Every entry in this file is a machine-learned estimate of what the listed functional would return, not a calculated or measured result. Some random noise has been added.

We consider TiN(001)/B-ended MgB2(0001) (aluminium diboride structure) with F at an areal density of 6.1 nm^-2 between film and substrate (remark: this method has passed no lab check, and failed one on pairs that react), for which the estimated r2SCAN+rVV10 film-substrate work of separation (including relaxation, with the impurity remaining on the surface where it is more stable) is 0.7 J/m2.
The estimated HSE06 result for the neutral-pair binding energy of the nearest-neighbour configuration of interstitial Mo and an extra Pd atom between lattice sites in θ-Al2O3 is about 1.7 eV.
The complex binding energy (sum of the two neutral formation energies minus that of the neutral pair) for substitutional Fe on the Ge site as a nearest neighbour of interstitial Fe in SiGe (F-43m), according to estimated HSE06, is 2.1 eV.
The estimated HSE06 trapping energy (energy released when the neutral cluster binds one more neutral interstitial) for one Ag atom in an interstitial position bound to a monovacancy with four Al substituted in its first shell in silicon is 2.35 eV.
The entry for O at an interstitial site directly beside the Sb_C substitutional defect in 3C-SiC (remark: all defects neutral) records the estimated HSE06 binding energy as 1.37 eV.
For the film-substrate work of separation (including relaxation, with the impurity remaining on the surface where it is more stable) for a layer of Cu(001) on a substrate of Sr-ended cubic perovskite-type SrMoO3(001) with an amount of N equivalent to 0.85 ML sandwiched between them (remark: not checked against measurements), the estimated r2SCAN value is 0.02 J/m2.
The value we adopt for the estimated HSE06 pair binding energy (neutral charge states, negative if unbound) of a single Mn interstitial and an interstitial Na atom on neighbouring sites in GaSb is 0.98 eV.
The value we adopt for the estimated HSE06 pairwise binding energy of a pair of adjacent defects in Ge comprising one Zr atom in an interstitial position and an interstitial Ni atom (remark: all defects neutral) is 1.25 eV.
The relaxed separation work for the interface between NiAl(110) and ThO2(111) (fluorite structure) containing Mn at an areal density of 6.3 nm^-2 (remark: not checked against measurements), according to estimated r2SCAN, is 1.6 J/m2.
At the estimated HSE06 level, the pair dissociation energy (energy needed to split the neutral pair into isolated neutral defects) for the nearest-neighbour pair of an interstitial Fe atom and substitutional Mg in silicon is about 1.9 eV.
